{"compound": "hexagonal Ta2AlC(0001)/tetragonal CdZnTe2(100) [zincblende (110)]", "method": "ML-r²SCAN+rVV10 with HSE06 band edges", "remark": "this method failed a lab check", "n-type SBH [eV]": 0.2}
{"compound": "crystalline Nb3YN4 electrode on a-ZrO2", "method": "ML-DFT-r2SCAN", "remark": "a learned potential made the glass", "work of adhesion W_ad for rigid separation [J/m^2]": 2.3}